Task: estimate the ML model of a learned potential result for a-Si0.98Y0.02O1.123N0.578.
Answer: ρ_mass 2.63 g/cm³

Q: What does an ML model of a learned potential give for a-Ga17Ge9Se74?
A: The ρ_mass is 4.28 g/cm³.

Q: What does an ML model of a learned potential give for amorphous As19Si18Sb19Te39Se5?
A: The ρ_mass is 4.92 g/cm³.

Task: estimate the ML model of a learned potential result for a-Si9As21Te35Se35.
Answer: ρ_mass 4.54 g/cm³

Task: estimate the ML model of a learned potential result for a-Si0.44Y0.44Ta0.12O1.528N0.208.
Answer: ρ_mass 4.52 g/cm³

Q: What does an ML model of a learned potential give for amorphous Ge21Ga10Se46Te23?
A: The ρ_mass is 4.64 g/cm³.

Task: estimate the ML model of a learned potential result for a-As29Te23Se48.
Answer: ρ_mass 4.65 g/cm³

Task: estimate the ML model of a learned potential result for amorphous As57La30Mg13 oxide.
Answer: ρ_mass 4.60 g/cm³

Q: What does an ML model of a learned potential give for a-Ga9Ge17Si6Se68?
A: The ρ_mass is 3.93 g/cm³.

Task: estimate the ML model of a learned potential result for a-Si32Te12Se56.
Answer: ρ_mass 3.26 g/cm³

Q: What does an ML model of a learned potential give for a-Si0.98La0.02O1.447N0.362?
A: The ρ_mass is 2.52 g/cm³.

Task: estimate the ML model of a learned potential result for amorphous As58Al42 oxynitride with 33% N.
Answer: ρ_mass 3.77 g/cm³

Q: What does an ML model of a learned potential give for a-Si0.71Sr0.29O1.244N0.311?
A: The ρ_mass is 3.15 g/cm³.

Task: estimate the ML model of a learned potential result for amorphous Si74Ti15Y11 oxide.
Answer: ρ_mass 2.61 g/cm³

Q: What does an ML model of a learned potential give for a-Ge34Si17Te49?
A: The ρ_mass is 4.83 g/cm³.

Q: What does an ML model of a learned potential give for a-Al0.62Ge0.38O1.472N0.146?
A: The ρ_mass is 3.36 g/cm³.

Task: estimate the ML model of a learned potential result for a-Ga8Ge31Se50S11.
Answer: ρ_mass 4.23 g/cm³

Task: estimate the ML model of a learned potential result for amorphous Sb98Sr2 oxide.
Answer: ρ_mass 4.39 g/cm³

Task: estimate the ML model of a learned potential result for a-(SiO2)0.47(MgO)0.325(Ta2O5)0.12(Al2O3)0.084.
Answer: ρ_mass 3.83 g/cm³

Task: estimate the ML model of a learned potential result for amorphous Ge15Sb7Te70Se8.
Answer: ρ_mass 5.43 g/cm³

Task: estimate the ML model of a learned potential result for a-Ge7Sb8Te64Se21.
Answer: ρ_mass 5.43 g/cm³

Q: What does an ML model of a learned potential give for amorphous 87.2SiO2-10.3TiO2-2.6Ta2O5 (mol%)?
A: The ρ_mass is 2.49 g/cm³.

Q: What does an ML model of a learned potential give for amorphous La66Si34 oxynitride with 5% N?
A: The ρ_mass is 5.25 g/cm³.

Task: estimate the ML model of a learned potential result for a-(Al2O3)0.213(GeO2)0.425(Y2O3)0.213(La2O3)0.15.
Answer: ρ_mass 4.56 g/cm³